Compound	Functional	Unrelaxed work of separation [J/m²]
monolayer WSSe (S side down)/Sn(100)	ML-r2SCAN+rVV10	0.39